Crystal & Space group & Method & Real part of the dielectric function at 633 nm \\
\hline
Cu$_{5}$Fe$_{2}$TiV & R3m & ML-r²SCAN & -1 \\